Estimates for ideal, clean interfaces

ML-estimated r2SCAN+rVV10 gives the orthorhombic SrSn(111)/tetragonal TaP(103) interface a work per unit area to separate the interface into two free surfaces of 1.5 J m-2.